# Approximate values from a learned model for real and hypothetical materials

| compound | space group | functional | shear modulus of elasticity [GPa] |
|---|---|---|---|
| Mn2V3C4 | P-3m1, No. 164 | ML-r²SCAN | 156 |
| Ti2VMoB8 | R3m | ML-r²SCAN | 248 |
| U2Sb3S3 | Pm, No. 6 | ML-r2SCAN+rVV10 | 34.0 |
| Al8Ta3Zr9Si4 | P2/c, No. 13 | ML-r²SCAN | 92 |
| Mg7Ti2 | P-31m, No. 162 | ML-r²SCAN | 27.7 |
| NaB6N9 | P-62m, No. 189 | ML-r²SCAN | 57 |
| RuYCaSrO6 | Pc, No. 7 | ML-r2SCAN+U | 72 |
| NiCu6Dy2Sr4O15 | P-1, No. 2 | ML-r²SCAN | 64 |
| Au5RuRe2Mg2 | P4/mmm, No. 123 | ML-r²SCAN | 56 |
| La2CaSi2S2 | R-3m, No. 166 | ML-r²SCAN | 43.6 |
| GaHf2C | Pca21, No. 29 | ML-GGA-PBEsol | 104 |
| Cu3LiGe2O6 | C2/m, No. 12 | ML-r²SCAN | 67 |
| RuNi | Pmmn, No. 59 | ML-r²SCAN | 119 |
| Au2Se3O10 | Cmc21, No. 36 | ML-r²SCAN | 20.1 |
| Ag25Al3O18 | P-3 | ML-r²SCAN | 16.6 |
| ordered Rb0.5Na0.5GaTe2 | C2/c, No. 15 | ML-r2SCAN+rVV10 | 9.0 |